Neural-network predictions (not first-principles results):

amorphous Ga6Ge32Te42Se20 / ML-r2SCAN+D3 (remark: a learned potential made the glass) / estimated Eg (without band tails) 1.08 eV